Estimated by a model fitted to DFT

formula	symmetry	system	method	remark	result
zinc-blende SiGe	F-43m	interstitial Cu next to interstitial H, an ordered alloy	estimated HSE06	-	complex binding energy ((Cuᵢ-Hᵢ)× from Cuᵢ• + Hᵢ′, energy released on pairing) 0.9 eV
2H-moly disulfide	P6₃/mmc, no. 194	In-Ta pair (In_Mo–Ta_Mo)	ML-HSE06	shallow levels aren't counted	(2-/3-) level relative to the valence band maximum 0.88 eV
zinc-blende gallium(III) antimonide	-	Ga-Ni pair (Ga_Sb–Niᵢ)	ML-HSE06	-	complex binding energy (Fermi level at the valence band maximum, energy released on pairing) 0.51 eV
wurtzite gallium mononitride	-	S-W pair (S_N–W_Ga)	ML-predicted HSE06	-	complex binding energy ((S_N-W_Ga)•• from S_N• + W_Ga•, energy released on pairing) -0.35 eV
cubic indium monophosphide	F-43m, no. 216	I-Ti pair (I_P–Ti_In)	ML-HSE06	-	complex binding energy (Fermi level at the conduction band minimum, energy released on pairing) 0.48 eV
aluminium arsenide	F-43m, no. 216	vanadium diffusing interstitially, zinc-blende, 2+ charge state	ML-r2SCAN	-	migration barrier 1.61 eV
2H-tungsten(IV) selenide	-	Mg-Na pair (Mg_W–Naᵢ)	ML-predicted HSE06	-	complex binding energy (neutral pair from neutral constituents, energy released on pairing) 1.73 eV
ordered Hf₀.₅Zr₀.₅O₂	Pc, no. 7	Lu-Sr pair (Lu_Hf–Sr_Hf), alloy with ordered site occupancy	ML-estimated HSE06	shallow levels aren't counted	(1+/0) level relative to the valence band maximum 0.67 eV
hexagonal boron nitride	-	Fe-Co pair (Fe_B–Coᵢ)	ML-estimated HSE06	-	complex binding energy ((Fe_B-Coᵢ)• from Fe_B× + Coᵢ•, energy released on pairing) 1.65 eV
rhombohedral lanthanum aluminium oxide	R-3c, no. 167	complex formed by Si replacing La and interstitial vanadium	ML-estimated HSE06	shallow levels aren't counted	(3+/2+) level relative to the valence band maximum 2.98 eV
β-gallium sesquioxide	C2/m, no. 12	C-Na pair (Cᵢ–Naᵢ)	ML-HSE06	shallow levels aren't counted	(3+/2+) level relative to the valence band maximum 2.02 eV
indium gallium zinc oxide	P2/m, no. 10	Li-Mg pair (Li_Zn–Mg_In), alloy with ordered site occupancy	estimated HSE06	-	complex binding energy ((Li_Zn-Mg_In)• from Li_Zn• + Mg_In×, energy released on pairing) 0.35 eV
alpha-aluminum(III) oxide	R-3c, no. 167	Hf-C pair (Hf_Al–Cᵢ)	surrogate HSE06	-	complex binding energy ((Hf_Al-Cᵢ)′ from Hf_Al• + Cᵢ′′, energy released on pairing) 2.52 eV
tetragonal strontium titanium trioxide	I4/mcm, no. 140	Mg-Sn pair (Mg_Sr–Sn_Sr)	ML-HSE06	-	complex binding energy (neutral pair from neutral constituents, energy released on pairing) 0.02 eV
lanthanum sesquioxide	P-3m1, no. 164	P diffusing interstitially, hexagonal, 3+ charge state	estimated r2SCAN	-	migration barrier 1.88 eV
bixbyite yttrium sesquioxide	-	Si-N pair (Si_Y–Nᵢ)	ML-estimated HSE06	-	complex binding energy ((Si_Y-Nᵢ)••••• from Si_Y•• + Nᵢ•••, energy released on pairing) 0.61 eV
diamond (carbon)	-	W-C pair (W_C–Cᵢ)	surrogate HSE06	shallow levels aren't counted	(0/1-) level's depth below the conduction band minimum 1.18 eV
ordered In₀.₅Ga₀.₅As	P-4m2, no. 115	Be diffusing interstitially, ordered zinc-blende, neutral charge state	ML-r2SCAN	-	migration barrier 0.87 eV
B4 ZnO	-	Al at the Zn position neighboring B at the Zn position	ML-HSE06	-	complex binding energy (Fermi level at the conduction band minimum, energy released on pairing) -0.49 eV
zinc-blende gallium monophosphide	-	In-O pair (In_Ga–O_P)	estimated HSE06	shallow levels aren't counted	(1+/1-) level relative to the valence band maximum 1.3 eV
zinc monosulfide	F-43m, no. 216	diffusion of Zn-site Ge via Zn vacancies, zinc-blende, neutral charge state	ML-estimated r2SCAN	-	migration barrier 1.88 eV
rutile tin(IV) oxide	-	Sb-Cu pair (Sb_Sn–Cuᵢ)	estimated HSE06	-	complex binding energy ((Sb_Sn-Cuᵢ)•• from Sb_Sn• + Cuᵢ•, energy released on pairing) -0.29 eV
ceria (CeO2)	Fm-3m	Ga on Ce's site next to a vacancy of O	surrogate HSE06	shallow levels aren't counted	(1+/1-) level relative to the valence band maximum 2.88 eV
cuprite (red copper oxide)	-	Sn-Ti pair (Sn_Cu–Ti_Cu)	estimated HSE06	-	complex binding energy ((Sn_Cu-Ti_Cu)• from Sn_Cu× + Ti_Cu•, energy released on pairing) 0.17 eV
m-hafnium(IV) oxide	-	Ca-Co pair (Ca_Hf–Coᵢ)	ML-predicted HSE06	shallow levels aren't counted	(1-/2-) level relative to the valence band maximum 4.54 eV
elemental silicon	Fd-3m, no. 227	In diffusing interstitially, diamond-cubic, 1- charge state	estimated r2SCAN	-	migration barrier 0.86 eV
cubic boron monoarsenide	-	Li-Li pair (Li_B–Li_B)	ML-estimated HSE06	-	complex binding energy (Fermi level in the middle of the gap, energy released on pairing) -0.04 eV
zinc-blende gallium monoarsenide	F-43m, no. 216	Ni-As pair (Ni_Ga–Asᵢ)	ML-estimated HSE06	shallow levels aren't counted	(2+/1+) level relative to the valence band maximum 0.02 eV
monoclinic zirconium(IV) oxide	-	Ba-Si pair (Ba_Zr–Si_Zr)	ML-predicted HSE06	shallow levels aren't counted	(1+/0) level's depth below the conduction band minimum 4.61 eV
α-SnO	P4/nmm	In on Sn's site next to interstitial Li	ML-HSE06	-	complex binding energy ((In_Sn-Liᵢ)× from In_Sn′ + Liᵢ•, energy released on pairing) 0.3 eV
2H-aluminium nitride	-	As-C pair (As_N–C_N)	ML-HSE06	-	complex binding energy (Fermi level in the middle of the gap, energy released on pairing) 0.11 eV
ZnTe	F-43m	As on Zn's site next to C on Zn's site	ML-HSE06	-	complex binding energy ((As_Zn-C_Zn)• from As_Zn• + C_Zn×, energy released on pairing) 0.54 eV